Rough figures, taken from calculations and perturbed at random

The first-neighbour pair formed by N substituting for Si and S on the Si sublattice in Si-I was studied in approximate HSE06, where its binding energy of the 0 complex equals 1.99 eV.
Within approximate HSE06, the Mg_Ga-S_As pair in ZB GaAs is found to have a defect-pair binding energy for Mg_Ga(-1) + S_As(+1) → Mg_Ga–S_As(0) of 0.84 eV.
The Al-on-Si substitution paired with the Si_C substitutional defect at nearest-neighbour distance in 4H-SiC was studied in approximate HSE06, where its reaction energy gain for Al_Si(0) + Si_C(+1) → Al_Si–Si_C(+1) equals 1.4 eV.
Within approximate HSE06, the Ga_Al-Mg_Al complex in wurtzite AlN (P63mc) is found to have an association energy for Ga_Al(0) + Mg_Al(-1) → Ga_Al–Mg_Al(-1) of 0.37 eV.
Within approximate HSE06, zinc at a gallium site paired with an oxygen vacancy in β-Ga2O3 is found to have a binding energy (positive if they attract) (between neutral defects) of 2.19 eV.
The first-neighbour pair formed by Y occupying one Al site and substitutional Zn on the Al site in α-Al2O3 (R-3c) was studied in approximate HSE06, where its neutral-state association energy equals 0.7 eV.
Within approximate HSE06, K on Sn's site next to K on Sn's site in alpha-SnO (P4/nmm) is found to have a binding energy (positive if they attract) (between neutral defects) of -0.01 eV.
Within approximate HSE06, a vacant indium site beside lithium in place of one zinc atom in InGaZnO4 (P2/m) (an ordered alloy) (remark: Li_Zn–v_In can rearrange into a lower defect) is found to have a binding energy of the pair in charge state -3 of -0.14 eV.
One Si atom in place of a host Hf atom and the Sr-on-Hf substitution on neighbouring sites in m-HfO2 was studied in approximate HSE06, where its stabilization energy of the pair in Si_Hf(0) + Sr_Hf(-2) → Si_Hf–Sr_Hf(-2) equals 0.46 eV.
Within approximate HSE06, Al on Si's site next to a vacancy of O in α-quartz SiO2 is found to have a binding energy (positive if they attract) (Al_Si(-1) + v_O(0) → Al_Si–v_O(-1)) of 0.34 eV.
Within approximate HSE06, Si at an Y site beside Al in place of one Y atom in bixbyite Y2O3 is found to have a binding energy of the neutral pair of 0.51 eV.
A complex of a Ga_Ge substitution and a hydrogen interstitial in rutile GeO2 (P42/mnm) was studied in approximate HSE06, where its binding energy (positive if they attract) (Fermi level at the valence band's top) equals 0.6 eV.
Within approximate HSE06, the O_C-S_C complex in diamond (remark: O_C–S_C(-2) has rearranged away from the named sites) is found to have a binding energy for O_C(-2) + S_C(0) → O_C–S_C(-2) of 5.91 eV.
The Sc-on-Ga substitution directly beside the Ca_Ga substitutional defect in wurtzite GaN was studied in approximate HSE06, where its binding energy for E_F pinned at the valence band's top equals -0.01 eV.
Substitutional N on the O sublattice next to a vacancy on the O site in m-ZrO2 was studied in approximate HSE06, where its complex binding energy, N_O(-1) + v_O(0) → N_O–v_O(-1) equals 0.56 eV.
Within approximate HSE06, Sc on Hf's site next to Y on Zr's site in Hf0.5Zr0.5O2 in hafnia's polar orthorhombic form, with Hf and Zr in alternate (001) planes is found to have a binding energy associated with Sc_Hf(-1) + Y_Zr(-1) → Sc_Hf–Y_Zr(-2) of -0.08 eV.